# Output of a DFT surrogate

ML-r²SCAN run on Ga3Co4Nb (Pmma) finished: reflectance at 633 nm = 51.5 %
ML-r²SCAN run on Pt4Ag4Ni5Fe4Ga (P4/mmm) finished: abs. cross section per particle volume (small sphere in water, 400–700 nm) = 15.2 μm²/μm³